Surrogate-model predictions

With estimated DFT-r2SCAN, we obtain for diffusion of interstitial vanadium in 4H-SiC (q = -1) a migration barrier of 2.79 eV.
With ML-HSE06, we obtain for Be on Hf's site next to interstitial F in monoclinic HfO2 (remark: shallow levels aren't counted) a transition level above valence band (-1/-3) of 2.35 eV.